Rough figures, taken from calculations and perturbed at random

| compound | space group | system | theory | remark | migration barrier (within the (0 0 1) plane) [eV] |
|---|---|---|---|---|---|
| S2 W1 | P63/mmc | diffusion of interstitial vanadium, bulk 2H, q=+2, unpaired electrons: 3 | approximate HSE06 | r2SCAN's barrier changed by -0.15 eV from the smaller supercell to the larger, so it may not be converged in the cell's size | 0.93 |